Within ML-RPBE, the (001) facet of Ag₃Te₂ in #8 is found to have a CO adsorption energy (RPBE) of -0.08 eV.
The (111) facet of CsSmPdO₃ in #12 was studied in an ML model of the study of adsorption in HSE06 (starting from r2SCAN's structures), where its energy of adsorption of CO from the Heyd–Scuseria–Ernzerhof (HSE06) functional equals -1.45 eV.
Within ML-r2SCAN, the (001) facet of Ga₂HgSi in #123 is found to have a r2SCAN-calculated adsorption energy E_ads for H₂O of -0.09 eV.
Within an ML model of the study of adsorption in HSE06 (starting from r2SCAN+rVV10's structures), the (100) surface of CaTh3ON3 in Pm-3m is found to have an energy of adsorption of CO from the Heyd–Scuseria–Ernzerhof (HSE06) functional of -1.85 eV.
The (100) surface of OPt2LaSb in P21/m was studied in ML-BEEF-vdW, on RPBE's structures, where its BEEF-vdW hydrogen adsorption energy E_ads equals -0.30 eV.
The (011) facet of Ho₄Al₂Po₂CS₅ in #71 was studied in an ML model of the study of adsorption in HSE06 (starting from r2SCAN+rVV10's structures), where its energy of adsorption of CO from the Heyd–Scuseria–Ernzerhof (HSE06) functional equals -0.70 eV.
Within an ML model of the study of adsorption in HSE06+D4 (starting from r2SCAN+rVV10's structures), the (100) facet of LiSr₂P₃ in #115 is found to have a ΔE_H* (HSE06+D4) of -0.40 eV.
Within ML-RPBE, the (101) facet of IrCo₃Ga₄ in #123 is found to have a hydrogen adsorption energy calculated with the RPBE functional of -0.46 eV.
The (102) facet of PtSi₂As₄ in #14 was studied in ML-RPBE, where its N₂ adsorption energy (RPBE) equals 0.56 eV.
The (211) surface of Th3MnNiSn in Pnma was studied in ML-RPBE, where its CO adsorption energy (RPBE) equals -2.05 eV.
The (015) facet of Ta₆MnFe₅ in #71 was studied in ML-RPBE, where its CH₃ adsorption energy (RPBE) equals 0.01 eV.
The (101̄1) facet of Ti₅Sn in #189 was studied in ML-RPBE, where its hydrogen adsorption energy calculated with the RPBE functional equals -1.05 eV.
Within ML-r2SCAN, the (0001) surface of Mg2Mn3Ge in R-3m is found to have an energy of nitrogen adsorption with the regularized-restored SCAN (r²SCAN) functional of -1.32 eV.
The (110) facet of Nb₂GaNi₂B₃ in #99 was studied in ML-RPBE, where its NH adsorption energy (RPBE) equals -0.79 eV.
Within an ML model of the study of adsorption in HSE06+D4 (starting from r2SCAN's structures), the (11-21) surface of Pr2V3Cu9As7 in P-6 is found to have a ΔE_H* (HSE06+D4) of -0.92 eV.
Within an ML model of the study of adsorption in HSE06 (starting from r2SCAN+rVV10's structures), the (130) surface of W3Si5B in Cmcm is found to have a HSE06 adsorption energy of O of -0.96 eV.
The (103) facet of Hf₂TaN in #71 was studied in an ML model of the study of adsorption in HSE06+D4 (starting from r2SCAN's structures), where its ΔE_Cl* (HSE06+D4) equals -3.00 eV.
The (110) facet of NdNiSb₂ in #129 was studied in an ML model of the study of adsorption in HSE06 (starting from r2SCAN's structures), where its HSE06 adsorption energy of H equals -0.47 eV.
The (110) surface of PtPdIn4 in Cmcm was studied in ML-r2SCAN, where its energy of hydrogen adsorption with the regularized-restored SCAN (r²SCAN) functional equals -0.03 eV.
Within ML-r2SCAN, the (202̄1) facet of YCu₄In₆ in #187 is found to have an energy of hydrogen adsorption with the regularized-restored SCAN (r²SCAN) functional of -0.31 eV.
The (112̄0) facet of ErRhIn in #189 was studied in ML-RPBE, where its hydrogen adsorption energy calculated with the RPBE functional equals -0.40 eV.
Within an ML model of the study of adsorption in HSE06+D4 (starting from r2SCAN's structures), the (0001) surface of Zr10Ge3Sb3 in P-62m is found to have a ΔE_H* (HSE06+D4) of -1.68 eV.
The (101) surface of MgPd14Pt in P4/mmm was studied in an ML model of the study of adsorption in HSE06 (starting from r2SCAN's structures), where its HSE06 adsorption energy of H equals -0.76 eV.
Within an ML model of the study of adsorption in HSE06 (starting from r2SCAN's structures), the (101̄1) facet of Sc₂AlN in #194 is found to have a HSE06 adsorption energy of F of -2.99 eV.
The (201̄) facet of RhIr₂Bi₄ in #12 was studied in an ML model of the study of adsorption in HSE06+D4 (starting from r2SCAN's structures), where its ΔE_H* (HSE06+D4) equals -0.40 eV.
Within an ML model of the study of adsorption in HSE06 (starting from r2SCAN's structures), the (112) facet of Zr₆Si in #139 is found to have an energy of adsorption of CO from the Heyd–Scuseria–Ernzerhof (HSE06) functional of -3.55 eV.
The (110) facet of RhAl (rhodium aluminide) in #221 was studied in ML-RPBE, where its OH adsorption energy (RPBE) equals -0.29 eV.
The (114) facet of MnPt₄Ni₃ in #139 was studied in an ML model of the study of adsorption in HSE06 (starting from r2SCAN's structures), where its energy of adsorption of CO from the Heyd–Scuseria–Ernzerhof (HSE06) functional equals -1.79 eV.
Within an ML model of the study of adsorption in HSE06 (starting from r2SCAN's structures), the (100) facet of C₉H₁₂N₈ in #2 is found to have an energy of adsorption of OH from the Heyd–Scuseria–Ernzerhof (HSE06) functional of 1.43 eV.
Within ML-RPBE, the (010) facet of K₂ZnSe₂ in #72 is found to have a hydrogen adsorption energy calculated with the RPBE functional of 1.87 eV.
The (110) facet of Ti₇Fe₁₇Si₈ in #225 was studied in ML-RPBE, where its CO adsorption energy (RPBE) equals -2.52 eV.
Within an ML model of the study of adsorption in HSE06+D4 (starting from r2SCAN's structures), the (011̄11) facet of Cu₁₂Ni₈Sb₉ in #166 is found to have an E_ads of CO (HSE06+D4) of -1.81 eV.